Output of a DFT surrogate for real and hypothetical materials:

Mg2Cu in contact with α-Ga2O3(0001) by ML-r²SCAN with HSE06 band edges (remark: this method failed a lab check) → electron barrier -0.1 eV
BaRh2Cd3 in P6/mmm, neutral Ba vacancy, Ba-rich by ML-r²SCAN+rVV10 → defect formation energy 3.3 eV